Surrogate-model predictions for known or invented materials (not simulated directly).

trigonal LuGeS<sub>3</sub>(2-1-11) (P-31c) | ML-r²SCAN+rVV10 | ionization energy 6.1 eV
N<sub>3</sub>Fe/zirconia gate stack | ML-DFT-r2SCAN (remark: a learned potential made the glass) | work per unit area to separate the interface without relaxation 1.7 J/m²
Mn6PtSi (P-6m2) | ML-DFT-r2SCAN | modulus of rigidity 58 GPa
Si0.9375Ge0.0625/Si0.03125Ge0.96875 on GaAs(001) | ML-HSE06 with spin–orbit coupling (remark: this method failed a lab check) | valence band offset E<sub>v</sub>(Si<sub>0.9375</sub>Ge<sub>0.0625</sub>) − E<sub>v</sub>(Si<sub>0.03125</sub>Ge<sub>0.96875</sub>) -0.5 eV